These calculated values have been blurred a little, so none is exact.

Method: approximate HSE06 + spin-orbit coupling; property: valence band offset ΔEv (positive if lower in the second layer); structure: the InAlAs (In fraction 0.0625)/AlGaAs (Al fraction 0.375) heterojunction, (001) orientation, at the in-plane lattice constant of GaAs; value: about -0.2 eV.
If you need the ΔE (substituting for Ge in Si0.25Ge0.75 atomic layer 2, relative to the main interface site) for substitutional Sb on Ge or Si sites at the Ge/Si0.25Ge0.75(001) interface (areal density 1.59 × 10¹⁴ cm⁻²) (remark: the alloy is an ordered stand-in), approximate DFT-HSE06 gives 0.0 eV.
When Sb2Te2Se on PtSTe is treated with approximate r²SCAN+rVV10 with HSE06 band edges, the conduction band offset ΔEc (positive if lower in the bottom layer) is -0.6 eV.
Approximate r²SCAN (VASP, relaxed) predicts the segregation energy ΔE_seg vs. bulk for Ga substituting for Ge in plane 4 (site 3, 1 Ge and 3 Si neighbors) at the a-Ti0.50(Si,Ge)0.50/Si0.5Ge0.5 interface, sample 2 to be about -0.61 eV.
For the metastable double donor level (2+/1+) above Ev for Zr on Hf's site next to interstitial O in monoclinic HfO2 (P21/c), the approximate DFT-r2SCAN value is about 0.39 eV.
Here the valence band offset ΔEv (positive if lower in the substrate) for the tetragonal YVO4(110)/cubic ScN(100) heterojunction is given by approximate r²SCAN+rVV10 with HSE06 band edges as about -4.3 eV.
Q: What is the approximate HSE06 (VASP, on a learned potential's structure, coarse mesh) segregation energy per defect for a Σ3 twist (110) grain boundary in Cu, second form, with S in hole 3 and its tight atom taken out? A: -1.34 eV.
The valence band offset ΔEv (positive if lower in the top layer) that approximate r²SCAN+rVV10 with HSE06 band edges assigns to the WSSe/PtSTe vdW heterojunction (remark: this method failed a lab check: barrier for holes) is 0.31 eV.
If you need the valence band offset ΔEv (positive if lower in the substrate) for the tetragonal Ca4As2O(001)/cubic PbSe(100) heterojunction, approximate r²SCAN+rVV10 with HSE06 band edges gives about -0.40 eV.
Using approximate DFT-HSE06, we find that the triple acceptor level (2-/3-) above Ev for F on O's site next to a vacancy of O in cubic Y2O3 (Ia-3) (remark: at or just beyond a band edge in HSE06) is about 5.86 eV.
The approximate HSE06 + spin-orbit coupling prediction for the conduction band offset ΔEc (positive if lower in the first layer) of the AlP/GaAsP (P fraction 0.8125) heterojunction, (001) orientation, at the in-plane lattice constant of AlP is about 0.60 eV.
If you need the transition level (3-/4-) above Ev for the vacancy-Zn pair (VGa–ZnGa) in GaN (gallium mononitride) (remark: Zn_Ga–v_Ga(-4) may not be converged; Zn_Ga–v_Ga can rearrange into a lower defect), approximate DFT-r2SCAN gives 2.7 eV.
Question: For the Be-Fe pair (Be_i–Fe_Ga) in GaN (gallium mononitride), what is the complex binding energy ((Fe_Ga–Be_i)^1+ from Fe_Ga^1- + Be_i^2+, > 0 is attractive) in approximate DFT-HSE06? Answer: 1.9 eV.
The approximate DFT-r2SCAN prediction for the complex binding energy ((Be_B–H_i)^2- from Be_B^1- + H_i^1-, > 0 is attractive) of the H-Be pair (H_i–Be_B) in h-boron nitride is -0.5 eV.
For the tetragonal MgGeP2(100)/rhombohedral CaCN2(01-12) heterojunction, the valence band offset ΔEv (positive if lower in the substrate) expected from approximate r²SCAN+rVV10 with HSE06 band edges is about 1.88 eV.
The transition level (1+/1-) above Ev that approximate DFT-HSE06 assigns to the vacancy-Si pair (VO–SiY) in cubic yttrium sesquioxide is 4.37 eV.
The value we adopt for the approximate DFT-HSE06 metastable donor level (1+/0) below Ec of the H-vacancy pair (H_i–V_O) in HfZrO4 (hafnium zirconate) (Pc, alloy in an ordered configuration) (remark: the atom fills the vacancy) is about 0.3 eV.
Question: For migration of the Ga_Al–V_Al pair in θ-aluminum(III) oxide (triply negative), what is the upper bound on the migration barrier in the (1 0 0) plane in approximate DFT-r2SCAN? Answer: 2.77 eV.
